Crystal  Space group  Theory  Result
CuCoMnSc  F-43m  ML-r2SCAN meta-GGA  633 nm reflectance 54.3 %
interface of AlPSb (Sb content 62.5%) with ZnSTe (Te content 68.75%) on InP(110)  -  ML-HSE06 + SOC  estimated band gap of AlP0.375Sb0.625 1.35 eV
I4mm BaSrTi2O6(100) [perovskite (110)] on Fd-3m Ge(100)  -  ML-r2SCAN+rVV10 with HSE06 band edges  CBO (BaSrTi2O6 − Ge) -0.81 eV
NiGaZnLa5  P21/c  ML-r2SCAN meta-GGA  imaginary dielectric function ε2 (interband only) at 1 eV 45.5